Estimates, from a fitted model

Update: BeCa₂Ge₂O₇ [#113] ML-estimated c lattice parameter is 0.499 nm.

"K2Cu3Mn2P6O21","ML-estimated transverse velocity","3.5 km/s"